At the ML-r²SCAN+rVV10 level, BaSiS3 (P21/c) shows an elastic constant (C66) of 14.9 GPa.